Surrogate-model predictions for materials that may not exist (not simulated directly).

## NiMnC (#189)
ML-DFT (r2SCAN) results
absorptive part ε_2 of the interband dielectric function averaged from 800 to 2500 nm: 32

## MgIrRuP2 (I-4m2)
ML-DFT (r2SCAN) results
absorptive part ε_2 of the interband dielectric function averaged from 800 to 2500 nm: 19

## Sn2Mg4Ba (#136)
ML-DFT (r2SCAN) results
absorptive part ε_2 of the interband dielectric function averaged from 800 to 2500 nm: 28

## Al3MgSr2Ge4 (#115)
ML-DFT (r2SCAN) results
absorptive part ε_2 of the interband dielectric function averaged from 800 to 2500 nm: 13

## Rh7Pt5 (C2/m)
ML-DFT (r2SCAN) results
absorptive part ε_2 of the interband dielectric function averaged from 800 to 2500 nm: 74

## MnB6 (#221)
ML-DFT (r2SCAN) results
absorptive part ε_2 of the interband dielectric function averaged from 800 to 2500 nm: 17

## AuNi3La2P4 (#115)
ML-DFT (r2SCAN) results
absorptive part ε_2 of the interband dielectric function averaged from 800 to 2500 nm: 30

## CuPAs2 (#122)
ML-r²SCAN+rVV10 results
absorptive part ε_2 of the interband dielectric function averaged from 800 to 2500 nm: 13